# Approximate values from a learned model for real and hypothetical materials

## Ag3SbS4 [Pmn21], (100) surface, from the bulk band edges
ML-HSE06 results
ionization potential: 6.22 eV

## a-SiO$_{2}$-Al$_{2}$O$_{3}$-Sc$_{2}$O$_{3}$ (molar ratio 63:25.3:11.6)
ML-r2SCAN+rVV10 results
remark: a learned potential made the glass
density: 2.79 g/cm³

## YGa$_{2}$/BP(001) contact
ML-r2SCAN with HSE06 band edges results
remark: this method failed a lab check
electron barrier: 0.90 eV

## ZrNi$_{2}$Ga/InGaAs$_{2}$(110) contact
ML-r2SCAN results
interface energy: 0.39 J/m²

## Ga1 Mg1 Nb3 Ni1 Pd4 [Cm, #8]
ML-r2SCAN results
plasma frequency: 3.37 eV

## Ag1 Al2 As2 C1 O9 [I4$_{1}$/amd, #141]
ML-r2SCAN+rVV10 results
estimated band gap: 1.08 eV

## Ag [Fm-3m], dilute Sr solute
ML-r2SCAN results
heat of solution from its element: 0.23 eV

## In2 Ta1 Zn1 [P4/mmm, #123]
ML-r2SCAN results
formation energy: 0.13 eV per atom

## Au2BiTe [R-3m]
ML-HSE06 results
estimated band gap: 0.00 eV

## TiAl$_{2}$/InAlP$_{2}$(001) contact
ML-r2SCAN with HSE06 band edges results
remark: this method failed a lab check
electron barrier: 0.90 eV

## Ba$_{4}$Sb$_{2}$O(101) (I4/mmm) on a LaAlO$_{3}$(110) (Pm$\bar{3}$m) substrate
ML-r2SCAN+rVV10 with HSE06 band edges results
valence offset (film less substrate): 3.78 eV

## Ag1 As1 S3 Zn1 [Cc, #9], (22$\bar{1}$) surface
ML-r2SCAN results
surface energy: 0.39 J/m²